All values below are estimates from a machine-learned model of what the named method would give, not calculations or measurements. Some random noise has been added.

In the estimated r2SCAN description of orthorhombic perovskite-type SrSnO3(001) covered first with S at 3.3 atoms per nm² and then with Pd(111) (remark: not checked against measurements), the relaxed work of separation (cost per unit area of detaching the film, with the impurity on the more favourable face) is 0.6 J/m².
Turning to an interstitial Cl atom at the plane of contact between amorphous Al0.6Nd0.4O1.5 and Si(001) (remark: an idealized interface; a learned potential made the glass), the estimated r2SCAN best-site segregation energy amounts to -2.96 eV.
What does estimated r2SCAN give for the segregation energy (negative when the best interface site is more stable than a site inside the semiconductor) of one Zn atom in place of a host Si atom at the interface that SiGe(001) forms with Cr3Ge (remark: an idealized interface)? -0.9 eV.
The estimated HSE06 result for the pairing energy (isolated neutral defects minus neutral pair, positive if bound) of Ru at an interstitial site and the C interstitial side by side in rutile SnO2 is 2.3 eV.
According to estimated HSE06, the complex binding energy (sum of the two neutral formation energies minus that of the neutral pair) for substitutional Cu and an interstitial Mo atom side by side in Ge equals 1.91 eV.
Based on estimated r2SCAN+rVV10, the relaxed work of separation for the interface between Be(0001) and Nb-ended NbB2(0001) (aluminium diboride structure) containing B at a dose of 1.4e15 cm^-2 (remark: this method has passed no lab check, and failed one on pairs that react) is estimated at 4.4 J/m².
If you need the capture energy (drop in energy on adding one neutral interstitial to the neutral cluster) for the defect in silicon made by adding one Ru atom in an interstitial position to a dopant-vacancy complex of composition Zn4V, estimated HSE06 gives about 2.44 eV.
With exchange and correlation described by estimated HSE06, the stepwise interstitial binding energy for germanium containing Pt at an interstitial site attached to the Sb4V complex (remark: all defects neutral) is 1.8 eV.
According to estimated r2SCAN, the interfacial work of separation for an interface holding 0.87 ML of P between Pd(111) and rutile-type TiO2(101) (remark: not checked against measurements) equals 0.3 J/m2.
The estimated r2SCAN functional places the film-substrate work of separation (including relaxation, with the impurity remaining on the surface where it is more stable) for MgGa2O4(001) (spinel structure) covered first with 2.9e14 Cl atoms per square centimetre and then with Au(001) (remark: not checked against measurements) at 0.0 J/m².
The short answer is that the estimated HSE06 pairing energy (isolated neutral defects minus neutral pair, positive if bound) for Ge substituting for Al and an interstitial B atom side by side in AlAs is 1.1 eV.
The estimated HSE06 number for the pair binding energy of one Bi atom in place of a host Si atom as a nearest neighbour of an interstitial O atom in 3C-SiC (remark: all defects neutral) is about 1.77 eV.
The value we adopt for the estimated r2SCAN work of adhesion (energy per area to part the interface into relaxed surfaces, leaving the impurity where the energy is lower) of Pt(111) bonded to rock salt-type LiCl(110) with P at 11.0 atoms per nm² in between (remark: not checked against measurements) is about 0.2 J/m².
Property: work of adhesion (energy per area to part the interface into relaxed surfaces, leaving the impurity where the energy is lower); system: the Co(0001)-on-ZrSiO4(100) (zircon structure) interface carrying B impurities at 6.3e14 cm⁻² (remark: this method failed a lab check: a work of adhesion's change between two substrates); estimated r2SCAN+rVV10 value: about 1.2 J/m².
